ML-r2SCAN with hybrid band edges predicts that a-Ta0.9Hf0.1O2.45 on top of 4H-SiC (remark: a learned potential made the glass; this method failed a lab check) has a conduction band discontinuity (insulator minus the semiconductor) of 0.37 eV. ML-r2SCAN with hybrid band edges predicts that a-Ge0.9La0.1O1.95 on top of Si (remark: a learned potential made the glass; this method failed a lab check) has a conduction band discontinuity (insulator minus the semiconductor) of 0.65 eV. ML-r2SCAN with hybrid band edges gives amorphous GaTaO4 on monolayer MoTe2 (remark: a learned potential made the glass; this method failed a lab check) a conduction band discontinuity (insulator minus the semiconductor) of 0.78 eV. ML-r2SCAN with hybrid band edges predicts that a-Hf0.6B0.4N1.8 on top of 1L-WS2 (remark: a learned potential made the glass; this method failed a lab check) has a conduction band discontinuity (insulator minus the semiconductor) of 0.68 eV. ML-r2SCAN with hybrid band edges gives a-Nb0.8Sc0.2O2.3 on top of InGaAs2 (remark: a learned potential made the glass; this method failed a lab check) a conduction band discontinuity (insulator minus the semiconductor) of 1.64 eV. ML-r2SCAN with hybrid band edges gives a-Ga2Sn2O7 on top of 1L-WS2 (remark: a learned potential made the glass; this method failed a lab check) a conduction band discontinuity (insulator minus the semiconductor) of -1.37 eV. ML-r2SCAN with hybrid band edges gives a-Ta0.9Be0.1O2.35 on top of Ga2AsSb (remark: a learned potential made the glass; this method failed a lab check) a conduction band discontinuity (insulator minus the semiconductor) of 1.56 eV. ML-r2SCAN with hybrid band edges predicts that a-Be0.8Ge0.2O1.2 on top of SiGe (remark: a learned potential made the glass; this method failed a lab check) has a conduction band discontinuity (insulator minus the semiconductor) of 2.15 eV. ML-r2SCAN with hybrid band edges gives amorphous Sc0.5Zr0.5O1.27N0.32 on monolayer WS2 (remark: a learned potential made the glass; this method failed a lab check) a conduction band discontinuity (insulator minus the semiconductor) of 1.68 eV. ML-r2SCAN with hybrid band edges predicts that a-Sc0.8Si0.2O1.6 on top of 1L-MoS2 (remark: a learned potential made the glass; this method failed a lab check) has a conduction band discontinuity (insulator minus the semiconductor) of 2.76 eV. ML-r2SCAN with hybrid band edges predicts that a-Al0.5Ta0.5O1.22N0.52 on top of Si (remark: a learned potential made the glass; this method failed a lab check) has a conduction band discontinuity (insulator minus the semiconductor) of 0.45 eV. ML-r2SCAN with hybrid band edges predicts that a-Ti0.8Nb0.2O1.2 on top of Si (remark: a learned potential made the glass; this method failed a lab check) has a conduction band discontinuity (insulator minus the semiconductor) of 0.30 eV. ML-r2SCAN with hybrid band edges predicts that a-Y0.6Ga0.4O1.5 on top of 1L-WS2 (remark: a learned potential made the glass; this method failed a lab check) has a conduction band discontinuity (insulator minus the semiconductor) of 2.10 eV. ML-r2SCAN with hybrid band edges gives a-Si0.6Ge0.4O1.22N0.52 on top of 4H-SiC (remark: a learned potential made the glass; this method failed a lab check) a conduction band discontinuity (insulator minus the semiconductor) of 1.27 eV. ML-r2SCAN with hybrid band edges predicts that a-MgSnO3 on top of 4H-SiC (remark: a learned potential made the glass; this method failed a lab check) has a conduction band discontinuity (insulator minus the semiconductor) of -1.40 eV.